# ML estimates (not calculations)

tetragonal CaNiCoAs2 (space group I-4m2); ML-DFT (r2SCAN); elastic constant C33: 106 GPa